Estimated by a model fitted to DFT

film of tetragonal InBi(102) on rhombohedral KTbS$_2$(10$\bar{1}$4) / ML-r2SCAN+rVV10 (remark: this method failed a lab check: work of separation) / work of separation: 0.45 J/m²
film of cation-ordered rock-salt Li$_3$NbO$_4$(110) on tetragonal BaTiO$_3$(110) / ML-r2SCAN+rVV10 / work of separation: 0.88 J/m²